Estimates from a network trained on simulations for possibly hypothetical materials:

ML-r²SCAN gives ZnBeS2 [Cm] a piezoelectric stress coefficient e_33 maximized over crystal orientation of 0.1 C/m².